Learned estimates of DFT results for possibly hypothetical materials (not calculations)

TaCoNi$_{2}$ [Amm2] was studied in ML-r²SCAN, where its minimum unscreened plasma frequency equals 1.53 eV.

Within ML-r²SCAN, Nb$_{3}$Al$_{5}$CdB$_{13}$ [Cmcm] is found to have a minimum unscreened plasma frequency of 1.73 eV.

Within ML-r²SCAN, TiPd$_{4}$Ag [C2/m] is found to have a minimum unscreened plasma frequency of 3.64 eV.

SrCaYAl$_{28}$In [Pmmm] was studied in ML-r²SCAN, where its minimum unscreened plasma frequency equals 4.84 eV.

Within ML-r²SCAN, ZrNbSi [Pnma] is found to have a minimum unscreened plasma frequency of 2.51 eV.

Within ML-r²SCAN, TaCr5Mn6 [Cmmm] is found to have a minimum unscreened plasma frequency of 3.84 eV.

BaPt$_{4}$Zn$_{8}$ [I4/mmm] was studied in ML-r²SCAN, where its minimum unscreened plasma frequency equals 4.18 eV.

Sc3In3Ge2Au [P-62m] was studied in ML-r²SCAN, where its minimum unscreened plasma frequency equals 2.96 eV.

Within ML-r²SCAN, Sc2P [I4/mmm] is found to have a minimum unscreened plasma frequency of 2.39 eV.

Within ML-r²SCAN, Y$_{2}$Ag$_{2}$Fe [P4/mbm] is found to have a minimum unscreened plasma frequency of 2.62 eV.

W$_{2}$NiRu [P4/mmm] was studied in ML-r²SCAN, where its minimum unscreened plasma frequency equals 5.56 eV.

Within ML-r2SCAN+rVV10, La$_{6}$Sb$_{3}$S$_{2}$Se [C2/m] is found to have a minimum unscreened plasma frequency of 3.04 eV.

Hf$_{2}$TiSi$_{2}$ [P4/mbm] was studied in ML-r²SCAN, where its minimum unscreened plasma frequency equals 2.01 eV.

HfZrV$_{2}$Te$_{2}$ [I4mm] was studied in ML-r²SCAN, where its minimum unscreened plasma frequency equals 1.18 eV.

Within ML-r²SCAN, Zn$_{3}$MnGa$_{2}$ [Cmmm] is found to have a minimum unscreened plasma frequency of 4.28 eV.

Eu$_{5}$Sn$_{2}$O$_{12}$ [C2/m] was studied in ML-r²SCAN, where its minimum unscreened plasma frequency equals 0.16 eV.

Within ML-r²SCAN, Mg9Al9Ag9Pd8 [I-4m2] is found to have a minimum unscreened plasma frequency of 5.60 eV.

Within ML-r²SCAN, CaAg$_{3}$Sb$_{2}$ [Immm] is found to have a minimum unscreened plasma frequency of 1.49 eV.

Gd$_{2}$Si [I4/mcm] was studied in ML-r²SCAN, where its minimum unscreened plasma frequency equals 1.88 eV.

VRu6Ga5 [Immm] was studied in ML-r²SCAN, where its minimum unscreened plasma frequency equals 3.27 eV.

SrAl$_{6}$Si$_{2}$ [P$\bar{6}$2m] was studied in ML-r²SCAN, where its minimum unscreened plasma frequency equals 4.76 eV.

La$_{2}$AgZr$_{3}$ [Fmmm] was studied in ML-r²SCAN, where its minimum unscreened plasma frequency equals 2.49 eV.

Within ML-r²SCAN, Pd$_{2}$InGe [Imma] is found to have a minimum unscreened plasma frequency of 4.20 eV.

Sc$_{2}$SiRu$_{3}$ [Cmmm] was studied in ML-r²SCAN, where its minimum unscreened plasma frequency equals 4.91 eV.